Approximate values from a learned model for materials that may not exist

We ran ML-r²SCAN+rVV10 on the (20-1) Tl2PdBr4 surface in C2/m and found that its ionization energy is 5.64 eV. When the (310) Ca2ZnS3 surface in Cmc21 is calculated with ML-r2SCAN meta-GGA, the ionization energy is 5.28 eV.